However they are worded, all statements below give machine-learned estimates of the named method's results, not calculations or measurements. Some random noise has been added.

This section concerns the O interstitial where Gd₅Si₃ meets Si (111) (remark: an idealized interface), whose segregation energy (negative when the best interface site is more stable than a site inside the semiconductor) in ML-r²SCAN is about -2.0 eV.
What does ML-r²SCAN give for the interfacial segregation energy of the Li interstitial at the buried interface of amorphous Ta₀.₈B₀.₂O₂.₃-covered Si₃Ge (001) (remark: an idealized interface; a learned potential made the glass)? about -2.6 eV.
The value we adopt for the ML-r²SCAN dopant segregation energy (positive if the dopant prefers the semiconductor interior to every interface site) of one P atom in place of a host Si atom at the boundary between Si (111) and a film of W₅Si₃ (remark: an idealized interface) is -1.1 eV.
In the case of a single Al interstitial in the interfacial region of Ru/Ge (111) (remark: an idealized interface), the minimum segregation energy (interface minus semiconductor interior, at the most favourable site) from ML-r²SCAN is -2.5 eV.
With the ML-r²SCAN functional, the interfacial segregation energy for S at a site normally held by Ge located at the Ge (111)/RhO₂ boundary (remark: an idealized interface) works out to about -2.61 eV.
